## AgPaS3 (P-1)
ML-r2SCAN + SOC results
spin-splitting coefficient α_VB: 0.0000 eV Å